{"compound": "Y2Mo2O9", "space_group": "P-1", "system": "interstitial B", "method": "an ML model of the study of a defect (r2SCAN, against HSE06's band edges, with one trapped carrier's self-interaction removed)", "remark": "further charges may be stable", "ΔE_f of the defect at midgap under optimal growth conditions for its formation [eV]": -0.5}
{"compound": "orthorhombic Ag2SnTe2Se", "space_group": "Cmc2_1", "system": "palladium interstitial", "method": "an ML model of the study of a defect (r2SCAN+rVV10, against HSE06's band edges)", "remark": "further charges may be stable", "ΔE_f of the defect at midgap under optimal growth conditions for its formation [eV]": 1.2}
{"compound": "monoclinic Cu2CdSnSe2S2", "space_group": "C2", "system": "substitutional indium on the cadmium site, growth conditions giving the lowest defect formation energy", "method": "ML-r2SCAN with HSE06 band edges", "remark": "further charges may be stable", "E_form (E_F at midgap) [eV]": 0.1}
{"compound": "Ca3LaSb3", "space_group": "R-3", "system": "Ir on La's site, in the growth that favours it most", "method": "ML-r2SCAN+rVV10 with HSE06 band edges", "remark": "further charges may be stable", "E_form (E_F at midgap) [eV]": 2.8}
{"compound": "NiSi64", "space_group": "R-3m", "system": "Ga on Ni's site", "method": "an ML model of the study of a defect (r2SCAN, against HSE06's band edges)", "remark": "further charges may be stable", "ΔE_f of the defect at midgap under optimal growth conditions for its formation [eV]": 1.5}
{"compound": "tetragonal AgGaSe2", "space_group": "I-42d", "system": "substitutional zinc on the selenium site, growth conditions giving the lowest defect formation energy", "method": "ML-r2SCAN with HSE06 band edges", "remark": "further charges may be stable", "E_form (E_F at midgap) [eV]": 2.4}
{"compound": "BaSrGeO4", "space_group": "P212121", "system": "Sr vacancy, in the growth that favours it most", "method": "ML-r2SCAN with HSE06 band edges", "remark": "further charges may be stable", "E_form (E_F at midgap) [eV]": 0.5}
{"compound": "orthorhombic La2O3", "space_group": "Pccn", "system": "native oxygen interstitial, growth conditions giving the lowest defect formation energy", "method": "ML-r2SCAN with HSE06 band edges", "remark": "further charges may be stable", "E_form (E_F at midgap) [eV]": 0.1}
{"compound": "Mg2Ge", "space_group": "Fm-3m", "system": "Pm on Mg's site, in the growth that favours it most", "method": "ML-r2SCAN with HSE06 band edges", "remark": "further charges may be stable", "E_form (E_F at midgap) [eV]": 1.1}
{"compound": "monoclinic Zn2Te3O8", "space_group": "C2/c", "system": "tellurium-on-zinc antisite defect, growth conditions giving the lowest defect formation energy", "method": "ML-r2SCAN with HSE06 band edges", "remark": "further charges may be stable", "E_form (E_F at midgap) [eV]": 1.7}
{"compound": "La2O2Se", "space_group": "P-3m1", "system": "N on O's site, in the growth that favours it most", "method": "ML-r2SCAN with HSE06 band edges", "remark": "further charges may be stable", "E_form (E_F at midgap) [eV]": 0.3}
{"compound": "chalcopyrite BeGeP2", "system": "substitutional carbon on the phosphorus site, growth conditions giving the lowest defect formation energy", "method": "ML-r2SCAN with HSE06 band edges", "remark": "further charges may be stable", "E_form (E_F at midgap) [eV]": 1.9}
{"compound": "BiZnInS4", "space_group": "R-3m", "system": "interstitial H, in the growth that favours it most", "method": "ML-r2SCAN+rVV10 with HSE06 band edges", "remark": "further charges may be stable", "E_form (E_F at midgap) [eV]": 0.8}
{"compound": "tetragonal Zn2SnS4", "space_group": "I-4", "system": "substitutional manganese on the tin site, growth conditions giving the lowest defect formation energy", "method": "ML-r2SCAN+rVV10 with HSE06 band edges", "remark": "further charges may be stable", "E_form (E_F at midgap) [eV]": 1.2}
{"compound": "ThNBr", "space_group": "P4/nmm", "system": "O on Br's site, in the growth that favours it most", "method": "ML-r2SCAN+rVV10 with HSE06 band edges", "remark": "further charges may be stable", "E_form (E_F at midgap) [eV]": 2.0}
{"compound": "orthorhombic LuBiO3", "space_group": "Pnma", "system": "substitutional zirconium on the lutetium site, growth conditions giving the lowest defect formation energy", "method": "ML-r2SCAN with HSE06 band edges", "remark": "further charges may be stable", "E_form (E_F at midgap) [eV]": 0.5}
{"compound": "Al5AgTe3S3", "space_group": "I-42d", "system": "Al on S's site, in the growth that favours it most", "method": "ML-r2SCAN with HSE06 band edges", "remark": "further charges may be stable", "E_form (E_F at midgap) [eV]": 3.1}
{"compound": "monoclinic CaAl2Cu2S3", "space_group": "P2_1/c", "system": "substitutional cobalt on the aluminum site", "method": "an ML model of the study of a defect (r2SCAN+rVV10, against HSE06's band edges)", "remark": "further charges may be stable", "ΔE_f of the defect at midgap under optimal growth conditions for its formation [eV]": 1.4}
{"compound": "orthorhombic Ti3GeO8", "space_group": "C222", "system": "hydrogen interstitial, growth conditions giving the lowest defect formation energy", "method": "ML-r2SCAN with HSE06 band edges", "remark": "further charges may be stable", "E_form (E_F at midgap) [eV]": -0.4}
{"compound": "orthorhombic Ba3HfF10", "space_group": "Cmcm", "system": "hydrogen interstitial, growth conditions giving the lowest defect formation energy", "method": "ML-r2SCAN with HSE06 band edges", "remark": "further charges may be stable", "E_form (E_F at midgap) [eV]": 0.9}
{"compound": "c-BN", "system": "hydrogen interstitial, growth conditions giving the lowest defect formation energy", "method": "ML-r2SCAN with HSE06 band edges", "remark": "further charges may be stable", "E_form (E_F at midgap) [eV]": 5.0}
{"compound": "orthorhombic Be2TeSe", "space_group": "Pna2_1", "system": "substitutional antimony on the tellurium site", "method": "an ML model of the study of a defect (r2SCAN+rVV10, against HSE06's band edges, with one trapped carrier's self-interaction removed)", "remark": "further charges may be stable", "ΔE_f of the defect at midgap under optimal growth conditions for its formation [eV]": 0.4}
{"compound": "orthorhombic ZnCdS2", "space_group": "Pna2_1", "system": "zinc vacancy defect, growth conditions giving the lowest defect formation energy", "method": "ML-r2SCAN+rVV10 with HSE06 band edges", "remark": "further charges may be stable", "E_form (E_F at midgap) [eV]": 1.8}
{"compound": "Mg4Te3Se", "space_group": "Pmm2", "system": "Ni on Mg's site", "method": "an ML model of the study of a defect (r2SCAN+rVV10, against HSE06's band edges, with one trapped carrier's self-interaction removed)", "remark": "further charges may be stable", "ΔE_f of the defect at midgap under optimal growth conditions for its formation [eV]": 1.0}
{"compound": "orthorhombic Al2SiO5", "space_group": "Pnma", "system": "substitutional fluorine on the oxygen site, growth conditions giving the lowest defect formation energy", "method": "ML-r2SCAN with HSE06 band edges", "remark": "further charges may be stable", "E_form (E_F at midgap) [eV]": 0.3}
{"compound": "stannite Cu2HgSnS4", "system": "substitutional manganese on the tin site, growth conditions giving the lowest defect formation energy", "method": "ML-r2SCAN with HSE06 band edges", "remark": "further charges may be stable", "E_form (E_F at midgap) [eV]": 0.7}
{"compound": "rhombohedral CdGa4As4Se", "space_group": "R3m", "system": "substitutional carbon on the arsenic site, growth conditions giving the lowest defect formation energy", "method": "ML-r2SCAN with HSE06 band edges", "remark": "further charges may be stable", "E_form (E_F at midgap) [eV]": 1.7}
{"compound": "NaSe2", "space_group": "I-42d", "system": "Mg on Se's site, in the growth that favours it most", "method": "ML-r2SCAN+rVV10 with HSE06 band edges", "remark": "further charges may be stable", "E_form (E_F at midgap) [eV]": 2.2}
{"compound": "triclinic FeGa2SeS3", "space_group": "P1", "system": "native sulfur interstitial, growth conditions giving the lowest defect formation energy", "method": "ML-r2SCAN+rVV10 with HSE06 band edges", "remark": "further charges may be stable", "E_form (E_F at midgap) [eV]": 1.8}
{"compound": "HgCd2SeS2", "space_group": "Cmc21", "system": "C on S's site, in the growth that favours it most", "method": "ML-r2SCAN+rVV10 with HSE06 band edges", "remark": "further charges may be stable", "E_form (E_F at midgap) [eV]": 5.0}
{"compound": "Ba3CdNb2O9", "space_group": "P-3m1", "system": "O vacancy, in the growth that favours it most", "method": "ML-r2SCAN with HSE06 band edges", "remark": "further charges may be stable", "E_form (E_F at midgap) [eV]": -0.3}
{"compound": "FrY(CO3)2", "space_group": "C2/c", "system": "C vacancy, in the growth that favours it most", "method": "ML-r2SCAN with HSE06 band edges", "remark": "further charges may be stable", "E_form (E_F at midgap) [eV]": 3.3}